Surrogate-model predictions for known or invented materials (not first-principles results).

Crystal; Space group; Case; Method; LTC along the c-axis [W m⁻¹ K⁻¹]
Sr₂Cr₃O₈; P-1; at a temperature of 300 K; ML-r2SCAN+U; 6.8
TlPu₂F₇; Cmmm; at a temperature of 300 K; ML-DFT-r2SCAN; 1.12
Rb₂Tl₂MoPbCl₁₂; I4/mmm; at a temperature of 300 K; ML-r2SCAN+U+rVV10; 0.344
SrFeRuF₆; C2; at a temperature of 300 K; ML-r2SCAN+U; 1.74
LiYS2; P21/c; at 300 K; ML-DFT-r2SCAN; 3.18
YGa₂N₃; Cmc2₁; at a temperature of 300 K; ML-DFT-r2SCAN; 20.0
ErI₃ (erbium iodide); C2/m; at a temperature of 300 K; ML-r2SCAN+rVV10; 0.50
CuScTeSe; Cc; at a temperature of 300 K; ML-DFT-r2SCAN; 3.04
La₃EuO₄Cl₄; Pmm2; at a temperature of 300 K; ML-DFT-r2SCAN; 1.33
MgSc₂Se₄ (magnesium scandium selenide); C2/m; at a temperature of 300 K; ML-DFT-r2SCAN; 3.7
Ca₃Mg₂MnO₁₂; R3; at a temperature of 300 K; ML-DFT-r2SCAN; 2.84
KNdTe₄; P2₁2₁2; at a temperature of 300 K; ML-r2SCAN+rVV10; 0.57
Gd₂O₂(CN₂) (gadolinium dioxymonocyanamide); P-1; at a temperature of 300 K; ML-DFT-r2SCAN; 4.7
Na₂YScO₄; P3m1; at a temperature of 300 K; ML-DFT-r2SCAN; 3.04
VCr₂HgP₂F₁₈; P-1; at a temperature of 300 K; ML-r2SCAN+U; 0.96
NaMg₂GaTe₄; P1; at a temperature of 300 K; ML-r2SCAN+rVV10; 1.32